compound & method & remark & electron barrier [eV] \\
\hline
nickel disilicide (110)/single-layer antimony telluride & ML-r2SCAN+rVV10 with HSE06 band edges & this method failed a lab check & -0.12 \\
cadmium(0001)/single-layer zirconium diselenide & ML-r2SCAN+rVV10 with HSE06 band edges & this method failed a lab check & 0.21 \\